- Sr2MnAl2Si3O12(OH) in P21/m: ML-r2SCAN+U shifted to the HSE06 gap efficiency of an ideal solar cell 0.5 μm thick by direct absorption 0.4 %
- monoclinic TbO(OH): ML-r2SCAN shifted to the HSE06 gap efficiency of an ideal solar cell 0.5 μm thick by direct absorption 0.1 %
- Al2SeS in P1: ML-r2SCAN+rVV10 shifted to the HSE06 gap efficiency of an ideal solar cell 0.5 μm thick by direct absorption 8.0 %
- RbMo2RhO8 in C2/m: ML-r2SCAN shifted to the HSE06 gap efficiency of an ideal solar cell 0.5 μm thick by direct absorption 1.8 %
- C10H8CdBr4N2 in P21/c: ML-r2SCAN+rVV10 shifted to the HSE06 gap efficiency of an ideal solar cell 0.5 μm thick by direct absorption 0.1 %
- In2SnO5 in P21/m: ML-r2SCAN+rVV10 shifted to the HSE06 gap efficiency of an ideal solar cell 0.5 μm thick by direct absorption 4.3 %
- BaPd(TeO3)2 in C2/c: ML-r2SCAN shifted to the HSE06 gap efficiency of an ideal solar cell 0.5 μm thick by direct absorption 1.1 %
- Cs3Mn4As12O36 in Cm: ML-r2SCAN+U shifted to the HSE06 gap efficiency of an ideal solar cell 0.5 μm thick by direct absorption 9.3 %